Task: estimate the ML-DFT-r2SCAN result for Na$_2$ScSbS$_4$ (Imma).
Answer: r2SCAN electronic dielectric constant 7.27

Q: What does ML-r²SCAN+rVV10 give for C$_{12}$H$_{15}$Mn$_2$CoBr$_4$O (P$\bar{1}$)?
A: The electron band mass is 21.0 m₀.

Q: What does ML-DD-RSH-CAM give for interstitial H in Li2Pt(BrO3)6 (P3) (remark: further charges may be stable)?
A: The (+1/0) donor level above the valence band is 3.16 eV.

Q: What does ML-DFT-r2SCAN give for amorphous Al45Hf42Ta13 oxide (remark: a learned potential made the glass)?
A: The static dielectric constant ε$_0$ is 14.5.

Task: estimate the ML-DFT-r2SCAN result for NiPuPdSe$_4$ (Imma).
Answer: predicted electronic band gap 0.00 eV

Q: What does ML-DFT-r2SCAN give for a neutral In vacancy in In2Pt2Si (Fdd2) (In-rich)?
A: The formation energy is 1.12 eV.

Q: What does ML-DFT-r2SCAN give for Ba$_2$RuH$_6$ (Fm$\bar{3}$m)?
A: The static k value is 10.7.

Q: What does ML-DFT-HSE06 give for N on Ba's site in BaGeN2 (C2/c) (remark: further charges may be stable)?
A: The (0/-1) acceptor level above the valence band is 1.27 eV.